Estimates, from a fitted model

# ML-estimated incompressibility [GPa]; ML-estimated thermal conductivity [W/m·K]; ML-estimated Debye temperature Θ_D [K]; ML-estimated volume per atom [Å³ per atom]
silver holmium aluminum oxide (Ag2HoAlO4): 141, 4.01, 339, 13.43
Al4Sb2O9: 102, 5.8, 522, 11.99
SnTe3Se: 35.1, 0.64, 163, 30.7
praseodymium gallium oxide (Pr5Ga5O17): 185, 4.90, 503, 11.71
SbO: 37.7, 3.54, 255, 18.10
strontium iron rhenium oxide (Sr2FeReO6): 174, 2.91, 404, 12.33
nickel oxide (Ni4O5): 169, 10.8, 531, 9.62
Ba2ZnSO6: 86, 2.04, 347, 14.24